Properties predicted by machine learning for materials that may not exist (not calculations):

Zr (0001)/LaOBr (001) by ML-r2SCAN+rVV10 with HSE06 band edges -> n-type Schottky barrier 1.0 eV
W(110) on SrO(001) (rock salt structure) by ML-r2SCAN+rVV10 with HSE06 band edges -> n-type Schottky barrier 1.5 eV